Estimates, from a fitted model

Each compound, then its ML-estimated volume per atom [Å³]
Al₅B₂Rh₆ = 12.6
Li₀.₈₈Ag₀.₁₂AlS₂ = 19.2
Ca3P4Sn2 = 24
H₃C₆NBrOF₃ = 12.4
Hf₂S₉ = 22
CCu₄P₃O₁₂ = 11.9
RhF₆ = 13.7
Cs₂H₄C₆BrN₅ = 16.8